Estimates, from a fitted model

ML-estimated band-gap energy [eV]
As<sub>1.92</sub>Nb<sub>0.08</sub>O<sub>3</sub> is 2.86
Cd<sub>6</sub>Cs<sub>2</sub>Se<sub>7</sub> (No. 102) is 1.97
Ba2MnW0.94Mo0.06O6 is 2.41
Zr<sub>3</sub>Tb<sub>2</sub>Rb<sub>2</sub>K<sub>12</sub>Se<sub>16</sub> is 2.28
AgHgS<sub>0.95</sub>Se<sub>0.05</sub>I (No. 51) is 2.13
GeKS7Y3 is 2.79
Gd2TeS2 is 2.22
VAsSe<sub>2</sub>O<sub>8</sub> is 2.56
FeKGeS<sub>4</sub> is 1.81
Y<sub>3</sub>Rb<sub>3</sub>K<sub>2</sub>Te<sub>7</sub> is 1.91
In<sub>5</sub>Te<sub>8</sub>As is 0.82
AuLiO<sub>4</sub> (No. 14) is 2.15
Cs<sub>4</sub>Ag<sub>9</sub>Sb<sub>4</sub>O<sub>12</sub> is 2.52
Cr1.94Mn0.06WO6 is 2.02
Cu<sub>2</sub>RbCl<sub>3</sub> is 4.14
Sn2H18C6S is 4.29